Surrogate-model predictions

ML-predicted HSE06 run on 4H-SiC in P63mc, Bi on C's site next to Ge on Si's site (remark: shallow levels aren't counted) finished: ε(2+/+) − Ev = 0.26 eV
ML-predicted HSE06 run on monoclinic HfO2 in P21/c, Re on Hf's site next to interstitial O finished: binding energy for Re_Hf[3+] + O_i[0] -> (Re_Hf–O_i)[3+] (energy released on pairing) = -0.18 eV
ML-r2SCAN run on monoclinic zirconium oxide ZrO2 in P2_1/c, diffusion of Zr-site Zn via Zr vacancies, monoclinic, 4- charge state finished: migration barrier = 2.43 eV
ML-predicted HSE06 run on w-AlN, Ge_Al–Na_i complex finished: binding energy for neutral defects (energy released on pairing) = 2.42 eV